Output of a DFT surrogate for real and hypothetical materials (not simulated directly).

ML-r2SCAN gives the amorphous ZrO2–crystalline Zr interface (remark: a learned potential made the glass; this method failed a lab check) an effective work function of the metal on the dielectric of 3.57 eV.
ML-r2SCAN and r2SCAN+rVV10 gives C14H18N4 (Pc) a low-frequency dielectric constant of 3.73.
ML-HSE06 + SOC predicts that AlAs/In0.3125Al0.6875As0.125P0.875 on GaAs(110) (remark: this method failed a lab check) has a conduction band offset (In0.3125Al0.6875As0.125P0.875 relative to AlAs) of -0.04 eV.
ML-r2SCAN gives the Re_Be + Be_Re antisite pair in Re2BeB2 (P4/mbm) (charge: 0) an antisite pair formation energy (nearby sites) of 2.56 eV.
ML-r2SCAN gives amorphous SiO2/HfO2 with a mixed-oxide dipole layer (75% Zr, 25% Nd) (remark: a learned potential made the glass; this method failed a lab check; the HfO2 is largely crystalline) a threshold voltage shift of -0.225 V.
ML-r2SCAN with HSE06's shift predicts that amorphous titanium niobium oxide (Nb/(Ti+Nb) = 0.13) (remark: a learned potential made the glass; this method failed a lab check) has an estimated Tauc optical gap of 4.00 eV.
ML-r2SCAN+rVV10 predicts that amorphous In58Zn31W11 oxide (remark: a learned potential made the glass) has a formation energy of -1.80 eV per atom.
ML-HSE06 gives a C_N center in Sr7GeN6 (Pbcn) (remark: further charges may be stable) a transition level ε(+1/0) measured from the VBM of 0.70 eV.
ML-HSE06 gives S on F's site in CaF2 (Fm-3m) (remark: further charges may be stable) a transition level ε(+1/0) measured from the VBM of 3.78 eV.
ML-r2SCAN+rVV10 with HSE06 band edges predicts that a P21/m ZrTe3 (10-1) contact on Ia-3 La2O3 (110) (remark: this method failed a lab check) has a Schottky barrier to the conduction band of 2.61 eV.
ML-r2SCAN+rVV10 gives the (101) surface plane of chromium antimony trisulfide (Pnma) a surface energy of 0.51 J m⁻².
ML-r2SCAN predicts that strontium tungstate (I41/amd) has an electronic dielectric constant of 2.90.
ML-r2SCAN+rVV10 predicts that V10Te8W5Se10S12 (P4/mmm) has an estimated band-gap energy of 0.00 eV.
ML-r2SCAN predicts that the amorphous Al2O3–Fe3Ca interface (remark: a learned potential made the glass; this method failed a lab check) has an effective work function of the metal on the dielectric of 3.34 eV.
ML-r2SCAN predicts that a neutral Ni vacancy in Zr2NiPtN (P4/mmm) (Ni-rich) has a formation enthalpy of 1.21 eV.
ML-r2SCAN+rVV10 with HSE06 band edges predicts that TiAl (101) deposited on KBr (110) (rock salt structure) has a Schottky barrier to the conduction band of 1.38 eV.
ML-r2SCAN with HSE06 band edges gives Au3Zn on Si(001) (remark: this method failed a lab check) a Schottky barrier to the conduction band of 0.67 eV.
ML-r2SCAN predicts that the (110) surface plane of Cu3TaSe2S2 (F-43m) has an ionisation energy of 4.83 eV.
ML-r2SCAN gives TiMn6Al5 (Immm) a plasma frequency of 3.80 eV.
ML-HSE06 gives Hg5GeS6 (Cm) an estimated band-gap energy of 0.72 eV.
ML-r2SCAN gives the (10-1) surface of Cu2Ir2Si (C2/c) a surface energy of 1.79 J m⁻².
ML-r2SCAN+rVV10 predicts that amorphous tantalum gallium oxide (Ga/(Ta+Ga) = 0.17) (remark: a learned potential made the glass) has a mass density ρm of 7.12 g/cc.
ML-r2SCAN predicts that FeGa2Sn (P21/c) has a shear modulus μ of 42.4 GPa.
ML-HSE06 predicts that a S_Sr center in Sr2Cu2S3 (C2/m) (remark: further charges may be stable) has a transition level ε(0/−1) measured from the VBM of 0.61 eV.
ML-r2SCAN predicts that amorphous Si48Y20Mg19Ti13 oxide (remark: a learned potential made the glass) has an estimated gap with tail states of 3.38 eV.
ML-r2SCAN gives CaMg9Ga2SnPt2 (P63/mmc) an incompressibility of 60 GPa.
ML-HSE06 gives ZnBiGaTe2Se2 (C2) an electronic dielectric constant of 9.5.
ML-r2SCAN+rVV10 gives the (310) surface of AgGaSi2P4 (I-4) an ionisation energy of 5.42 eV.
ML-r2SCAN gives Ni–Ir–P metallic glass (60 at.% Ni, 27 at.% Ir and 13 at.% P) (remark: a learned potential made the glass; the modulus is about 15% above a fully relaxed glass's) a tensile modulus of 133 GPa.
ML-r2SCAN predicts that Li2Si (Pnma) has a ΔHf of -0.20 eV per atom.
ML-r2SCAN predicts that BeGaVO4 (Pnma) has a r2SCAN-BTE orientationally averaged lattice thermal conductivity at room temperature in the isotopically pure limit of 14.9 W/(m K).
ML-DD-RSH-CAM predicts that Sc on Mg's site in MgO (Fm-3m) (remark: further charges may be stable) has a transition level ε(+1/0) measured from the VBM of 7.59 eV.